Estimates for ideal, clean interfaces

hexagonal Tm (10-11) covered by α-V3S (110) | ML-estimated r²SCAN+rVV10 | work of separation (WoS) 2.69 J/m²
Fm-3m Cu(110) on Cmcm Ca3VN3(010) | ML-estimated r²SCAN+rVV10 (remark: this method failed a lab check: work of separation) | work of separation (WoS) 1.47 J/m²
bcc K (100) covered by FeB-type ZrGe (010) | ML-estimated r²SCAN+rVV10 | work of separation (WoS) 0.88 J/m²
perovskite KMgH3 (100) covered by orthorhombic SrSnO3 (010) | ML-estimated r²SCAN+rVV10 | work of separation (WoS) 1.15 J/m²
orthorhombic Li2PdO2 (001) covered by orthorhombic V6Si5 (010) | ML-estimated r²SCAN+rVV10 (remark: this method failed a lab check: work of separation) | work of separation (WoS) 1.68 J/m²
Y (0001) coating on BaO (110) | ML-estimated r²SCAN+rVV10 (remark: this method failed a lab check: a work of adhesion's change between two substrates) | interfacial cleavage energy 1.5 J/m²
trigonal Ge2Sb2Te5 (0001) covered by antifluorite Ir2P (111) | ML-estimated r²SCAN+rVV10 (remark: this method failed a lab check: work of separation) | work of separation (WoS) 1.24 J/m²
ferroelectric orthorhombic ZrO2 (110) covered by monoclinic PrCuS2 (001) | ML-estimated r²SCAN+rVV10 | work of separation (WoS) 1.09 J/m²
hexagonal HfB2 (11-20) covered by L21 Co2MnAl (100) | ML-estimated r²SCAN+rVV10 | work of separation (WoS) 4.58 J/m²
Os (0001) coating on quartz-type SiO2 (0001) | ML-estimated r²SCAN+rVV10 (remark: this method failed a lab check: a work of adhesion's change between two substrates) | interfacial cleavage energy 0.39 J/m²
orthorhombic CoGe2 (110) covered by hexagonal NbB2 (10-11) | ML-estimated r²SCAN+rVV10 | work of separation (WoS) 2.85 J/m²
trigonal Ti3O (0001) covered by bcc W (110) | ML-estimated r²SCAN+rVV10 | work of separation (WoS) 5.94 J/m²
cubic MgAu (100) covered by cubic TiIr3 (111) | ML-estimated r²SCAN+rVV10 | work of separation (WoS) 3.18 J/m²
tetragonal BaTe2 (101) covered by trigonal Zr5Te6 (10-10) | ML-estimated r²SCAN+rVV10 (remark: this method failed a lab check: work of separation) | work of separation (WoS) 1.15 J/m²
orthorhombic Sr2Nb2O7 (010) covered by kesterite Cu2ZnGeTe4 (100) | ML-estimated r²SCAN+rVV10 | work of separation (WoS) 0.21 J/m²
tetragonal Hf5Te4 (110) covered by β′-NbRu (111) | ML-estimated r²SCAN+rVV10 | work of separation (WoS) 2.59 J/m²
triclinic CaGe2O5 (010) covered by fcc Co (111) | ML-estimated r²SCAN+rVV10 (remark: this method failed a lab check: work of separation) | work of separation (WoS) 1.44 J/m²
antifluorite Ir2P (100) covered by tetragonal Zr3Te (110) | ML-estimated r²SCAN+rVV10 | work of separation (WoS) 6.32 J/m²
Al3Sc (111) coating on TeO2 (101) | ML-estimated r²SCAN+rVV10 (remark: this method failed a lab check: a work of adhesion's change between two substrates) | interfacial cleavage energy 2.15 J/m²
orthorhombic Ag2BaSnSe4 (001) covered by tetragonal MoSi2 (001) | ML-estimated r²SCAN+rVV10 (remark: this method failed a lab check: work of separation) | work of separation (WoS) 1.08 J/m²
monoclinic BiO2 (11-1) covered by half-Heusler YPtSb (100) | ML-estimated r²SCAN+rVV10 | work of separation (WoS) 2.44 J/m²
orthorhombic Cu3Sn (100) covered by tetragonal NbP (001) | ML-estimated r²SCAN+rVV10 | work of separation (WoS) 3.47 J/m²
R3m MoS2(0001) on F-43m CdTe(111)A | ML-estimated r²SCAN+rVV10 | work of separation (WoS) 0.28 J/m²
trigonal Te (10-10) covered by cubic Ti2C (110) | ML-estimated r²SCAN+rVV10 (remark: this method failed a lab check: work of separation) | work of separation (WoS) 3.74 J/m²